Machine-learning estimates, not calculations

With surrogate HSE06, we obtain for a pair made of a Br dopant on an O site and a N dopant on an O site in β-Ga2O3 in C2/m a binding energy of the complex (positive means attraction) for E_F at the CBM of 0.6 eV.

With estimated HSE06, we obtain for Y migration by the interstitial mechanism in Si in Fd-3m (diamond-cubic, charge +3) a migration barrier of 1.55 eV.

Calculations on a pair made of an As dopant on an O site and a K interstitial in ferroelectric orthorhombic HfO2 with ML-predicted HSE06 (remark: shallow levels aren't counted) yield a transition level ε(2+/0) measured from the VBM of 2.36 eV.

Calculations on a pair made of a B dopant on a C site and a F interstitial in 4H-SiC with ML-predicted HSE06 yield a binding energy of the complex (positive means attraction) for (B(C)–F(i))^{2+} formed from B(C)^{+} + F(i)^{+} of 2.4 eV.

Calculations on interstitial Br diffusion in θ-Al2O3 in C2/m (triply positive) with ML-estimated r2SCAN yield a migration barrier of 1.01 eV.

Calculations on a pair made of a Sn dopant on an Al site and a Zn dopant on an Al site in wurtzite AlN with ML-predicted HSE06 (remark: shallow levels aren't counted) yield a transition level ε(+/0) measured from the VBM of 0.41 eV.

Calculations on Te migration by the interstitial mechanism in GaN in P63mc (wurtzite, charge +2) with ML-r2SCAN yield a migration barrier of 1.27 eV.

Calculations on I on O's site next to a vacancy of O in cubic Y2O3 in Ia-3 with ML-estimated HSE06 (remark: shallow levels aren't counted) yield a transition level ε(-/2-) measured from the VBM of 5.5 eV.